Estimated by a model fitted to DFT

ML-predicted DFT-HSE06 gives the cobalt-oxygen pair (Co_i–O_i) in beta-Ga2O3 a binding energy (positive = bound) for (Co_i–O_i)^-1 formed from Co_i^+1 + O_i^-2 of 1.45 eV. ML-DFT-HSE06 gives interstitial C next to interstitial F in α-Al2O3 [R-3c] a binding energy (positive = bound) for (C_i–F_i)^-3 formed from C_i^-2 + F_i^-1 of 0 eV. ML-estimated DFT-HSE06 gives the selenium-zinc pair (Se_N–Zn_Ga) in GaN a binding energy (positive = bound) for (Se_N–Zn_Ga)^+1 formed from Se_N^+1 + Zn_Ga^0 of 0.5 eV. estimated DFT-HSE06 predicts that the calcium-phosphorus pair (Ca_Sn–P_O) in cassiterite (SnO2) has a binding energy (positive = bound) for neutral pair from neutral constituents of 3.61 eV. estimated DFT-HSE06 gives the platinum-sulfur pair (Pt_Si–S_C) in 4H-SiC a binding energy (positive = bound) for (Pt_Si–S_C)^-1 formed from Pt_Si^-2 + S_C^+1 of 2.97 eV. ML-DFT-HSE06 predicts that C on O's site next to Sc on Ge's site in rutile GeO2 [P42/mnm] has a binding energy (positive = bound) for (C_O–Sc_Ge)^-2 formed from C_O^-1 + Sc_Ge^-1 of -0.96 eV. surrogate DFT-HSE06 predicts that the manganese-chlorine pair (Mn_Al–Cl_i) in AlN has a binding energy (positive = bound) for (Mn_Al–Cl_i)^+1 formed from Mn_Al^0 + Cl_i^+1 of 0.92 eV. ML-estimated DFT-HSE06 gives Li on Hf's site next to Si on Hf's site in monoclinic HfO2 [P21/c] a binding energy (positive = bound) for (Li_Hf–Si_Hf)^-3 formed from Li_Hf^-3 + Si_Hf^0 of 1.01 eV. surrogate DFT-HSE06 predicts that the nickel-tantalum pair (Ni_Zr–Ta_Zr) in baddeleyite (ZrO2) has a binding energy (positive = bound) for (Ni_Zr–Ta_Zr)^-2 formed from Ni_Zr^-2 + Ta_Zr^0 of 0.26 eV. surrogate DFT-HSE06 predicts that the nitrogen-selenium pair (N_O–Se_O) in α-quartz SiO2 [P3_221] has a binding energy (positive = bound) for (N_O–Se_O)^+2 formed from N_O^+1 + Se_O^+1 of 1.52 eV. surrogate DFT-HSE06 predicts that the antimony-beryllium pair (Sb_Si–Be_i) in Si has a binding energy (positive = bound) for neutral pair from neutral constituents of 0.37 eV. ML-predicted DFT-HSE06 gives Se on P's site next to Ta on In's site in zinc-blende InP [F-43m] a binding energy (positive = bound) for EF = Ev + Eg/2 of -0.54 eV. ML-estimated DFT-HSE06 gives the gallium-germanium pair (Ga_O–Ge_La) in hexagonal La2O3 [P-3m1] a binding energy (positive = bound) for n-type limit, EF = Ec of 0.34 eV. ML-estimated DFT-HSE06 predicts that Fe on B's site next to Mo on B's site in BN [F-43m] has a binding energy (positive = bound) for (Fe_B–Mo_B)^+2 formed from Fe_B^0 + Mo_B^+2 of 0.73 eV. surrogate DFT-HSE06 predicts that the calcium-tantalum pair (Ca_Si–Ta_Si) in beta-Si3N4 [P6_3/m] has a binding energy (positive = bound) for (Ca_Si–Ta_Si)^-3 formed from Ca_Si^-2 + Ta_Si^-1 of -0.55 eV. ML-predicted DFT-HSE06 gives the titanium-nickel pair (Ti_In–Ni_i) in bixbyite In2O3 a binding energy (positive = bound) for neutral pair from neutral constituents of 0.19 eV.